Within ML-r2SCAN with HSE06 band edges, a chlorine dopant on an oxygen site (Cl_O) in strontium sulphate (SrSO4) (Pnma) (remark: further charges may be stable) is found to have a transition level above valence band (0/-1) of 3.8 eV.
A dilute Fe dopant in zirconium (Zr) (P6_3/mmc) was studied in ML-r2SCAN, where its heat of solution from its element equals 1.0 eV.